# Properties predicted by machine learning for real and hypothetical materials (not first-principles results)

Calculations on amorphous C78Mg22 oxide with ML-r²SCAN+rVV10 (remark: a learned potential made the glass) yield a gravimetric density of 2.8 g/cm³.
With ML-r²SCAN+rVV10, we obtain for glassy 53SnO$_2$·36ZnO·11GeO$_2$ (remark: a learned potential made the glass) a gravimetric density of 6.1 g/cm³.